Machine-learning estimates, not calculations

rhombohedral BaSiF$_{6}$(11$\bar{2}$0)/tetragonal Th$_{2}$N$_{2}$Te(101) stack by estimated r2SCAN+rVV10 -> interface separation energy 0.63 J m⁻²
hexagonal CdSe(0001)B/cubic PbS(111) stack by estimated r2SCAN+rVV10 -> interface separation energy 0.86 J m⁻²
A15 Cr$_{3}$Si(100)/hexagonal Pt$_{2}$Ge(10$\bar{1}$0) stack by estimated r2SCAN+rVV10 -> interface separation energy 4.26 J m⁻²
monoclinic MoO$_{2}$(10$\bar{1}$)/tetragonal SnO$_{2}$(100) stack by estimated r2SCAN+rVV10 (remark: this method failed a lab check: work of separation) -> interface separation energy 2.66 J m⁻²
R-3c Ni3C(11-23) on Fd-3m YPt2(100) by estimated r2SCAN+rVV10 -> interface separation energy 3.19 J m⁻²
orthorhombic Pd$_{7}$Se$_{4}$(010)/hexagonal Pt$_{2}$Ge(10$\bar{1}$0) stack by estimated r2SCAN+rVV10 -> interface separation energy 2.35 J m⁻²
orthorhombic Pt$_{3}$Ge$_{2}$(100)/tetragonal Mo$_{5}$Si$_{3}$(110) stack by estimated r2SCAN+rVV10 -> interface separation energy 4.11 J m⁻²
I4/mcm Mo5Ge3(110) on Pm-3m Ni3Si(110) by estimated r2SCAN+rVV10 -> interface separation energy 4.83 J m⁻²
rhombohedral NiS(10$\bar{1}$1)/cubic PbS(100) stack by estimated r2SCAN+rVV10 (remark: this method failed a lab check: work of separation) -> interface separation energy 0.52 J m⁻²
hexagonal BaAg$_{5}$(0001)/cubic Nb$_{3}$Pt(110) stack by estimated r2SCAN+rVV10 -> interface separation energy 2.66 J m⁻²
Cu(001) on Ti-ended Ti3SiC2(0001) (312 MAX structure) by estimated r2SCAN+rVV10 (remark: this method has passed no lab check, and failed one on pairs that react) -> work of interfacial separation per unit area 4.29 J m⁻²
orthorhombic FeB(210)/trigonal La$_{2}$O$_{2}$S(01$\bar{1}$1) stack by estimated r2SCAN+rVV10 (remark: this method failed a lab check: work of separation) -> interface separation energy 1.01 J m⁻²